Rough figures, taken from calculations and perturbed at random.

The approximate r2SCAN value of the segregation energy from bulk Si₀.₇₅Ge₀.₂₅ for carbon occupying germanium or silicon sites at the interface of silicon grown on (001)-oriented Si₀.₇₅Ge₀.₂₅ (0.41×10¹⁴ cm⁻²) (remark: the alloy is an ordered stand-in) is about 0.0 eV.
Note on the Li_Al-Ti_Al complex in wurtzite aluminum nitride (P6₃mc): binding energy for Li_Al⁻ + Ti_Al⁺ → (Li_Al-Ti_Al)⁰ (> 0 is attractive) with approximate r2SCAN is 0.7 eV.
For a system consisting of F on O's site next to P on Si's site in HfSiO4 (I41/amd), the approximate r2SCAN metastable (+/0) CTL above the VBM is about 2.49 eV.
Turning to the boron impurity occupying silicon site 1 in plane 3, surrounded by 4 Si, at an amorphous Ti₀.₅₀Si₀.₅₀ contact on silicon (wide sample 1), the approximate r2SCAN (VASP, relaxed) energy of segregation from the bulk amounts to about -0.90 eV.
The approximate HSE06 result for the binding energy for neutral defects (> 0 is attractive) of C on O's site next to Ge on Al's site in alpha-Al2O3 (R-3c) is 3.99 eV.
For a system consisting of a MgS/Zn₀.₈₁₂₅Mg₀.₁₈₇₅S₀.₁₈₇₅Se₀.₈₁₂₅ heterostructure, (001) orientation, at the in-plane lattice constant of GaAs, the approximate HSE06 with spin–orbit coupling hole barrier from MgS into Zn₀.₈₁₂₅Mg₀.₁₈₇₅S₀.₁₈₇₅Se₀.₈₁₂₅ is about -1.6 eV.
[approximate HSE06 with spin–orbit coupling] The electron barrier from Cd₀.₆₂₅Mg₀.₃₇₅Se into ZnTe for a Cd₀.₆₂₅Mg₀.₃₇₅Se/ZnTe heterostructure, (001) orientation, at the in-plane lattice constant of CdS₀.₆₈₇₅Te₀.₃₁₂₅ is about 1.08 eV.
If approximate HSE06 is used for an Oᵢ center in hexagonal lanthanum oxide (remark: the host may rearrange around O_i(+2)), the resulting metastable (2+/+) CTL below the CBM is about 4.44 eV.
Within approximate HSE06, the segregation energy from bulk In₀.₅Ga₀.₅As for germanium sitting on gallium or indium sites where the In₀.₅Ga₀.₅As layer meets the underlying InP(001) (1.43×10¹⁴ cm⁻²) comes to -0.03 eV.
Here the binding energy for neutral defects (> 0 is attractive) for the Al_Mg-B_Mg complex in MgO (magnesium oxide) (Fm-3m) (remark: Al_Mg–B_Mg can rearrange into a lower defect) is given by approximate HSE06 as about 0.87 eV.
The approximate r2SCAN max. ETS over solute jumps for the As–vacancy pair moving on the N sublattice in hexagonal boron nitride (+1 charge state) is about 4.4 eV.
Next is the O_N-Si_Al complex in wurtzite aluminum nitride, where approximate HSE06 puts the metastable (2+/+) CTL below the CBM at 1.96 eV.
Approximate r2SCAN with hybrid band edges predicts the valence-edge offset (barrier for holes) for an amorphous Ta₀.₇Si₀.₃O₂.₀₁N₀.₂₂/GaN gate stack (remark: a learned potential made the glass) to be 0.85 eV.
The predicted binding energy for neutral defects (> 0 is attractive) for the C_S-Hᵢ complex in 2H-molybdenum disulfide (P6₃/mmc), using approximate HSE06, is 2.57 eV.
Method: approximate HSE06; property: binding energy for neutral defects (> 0 is attractive); structure: the Li_Ga-V_O complex in beta-gallium oxide; value: 5.0 eV.
Next is N on O's site next to N on O's site in ZrSiO4 (I41/amd), where approximate PBE0 puts the (+/0) CTL above the VBM at about 2.8 eV.
